Estimates, from a fitted model

Columns: ML-estimated bandgap [electron-volts]; ML-estimated Debye temperature [K]; ML-estimated bulk modulus B [GPa]
TbOSbSe₂, 0.9, 214, 63
ScNb₂O₅N, 2.5, 538, 197
CrSF, 1.8, 385, 42.5
RbLuS1.8O0.2, 3.9, 260, 53
Sn₀.₉In₀.₁S, 1.1, 217, 33.4
K₂S₀.₉₈Se₀.₀₂, 2.1, 248, 22.1
Ba₀.₆Sr₀.₄O, 4.6, 324, 80
Rb₃VS₃.₆O₀.₄, 2.2, 173, 19.0
Sr₃AsBO₃ [P6₃/mmc, #194], 2.7, 336, 55
Pb₀.₉₉₇₈Ca₀.₀₀₂₂Se, 0.24, 163, 52
Ba₂SmLuSe₅, 2.1, 210, 47.9
ordered Rb₀.₂₅Na₂.₇₅PO₄, 6.1, 459, 54
CsSn0.25Ge0.75Br3, 2.3, 140, 14.8
Sr₃PH₃O₄, 3.7, 339, 45.6
Te₉F₄, 1.4, 177, 29.0
MoW₇Se₀.₄S₁₅.₆, 2.1, 269, 56
Cu0.08Li0.92ZnP, 1.8, 449, 64
Tm2O4Ba [Pnma], 5.2, 377, 124
Al0.92Sb1.08Se0.15, 1.2, 266, 52
BaErAgSe₃, 2.1, 210, 49.3
BaSi0.04Ti0.96O3, 3.3, 412, 123
CdCu2I4, 2.8, 129, 20.3
Al₁.₇₅Fe₀.₂₅O₃, 3.9, 850, 227
KCeAlSe₄, 2.2, 184, 24.2
BiOCl0.2I0.8 [P4/nmm], 1.8, 155, 40.1
Ca₂TeO, 3.4, 265, 58
AgGa0.7Si0.3O2, 2.7, 319, 115
Cs₂HgSe₁.₉S₀.₁H₄O₂, 2.3, 141, 16.4
Rb2BaSiS4, 4.1, 194, 25.0
La₄Pb₃S₆O₆, 2.0, 258, 69
SrLiPSe₄, 2.6, 208, 28.8
CdInGaHg4Se8, 1.2, 157, 39.8